- Au5LaBa5 [C2/m]: ML-DFT (r2SCAN) incompressibility 24.5 GPa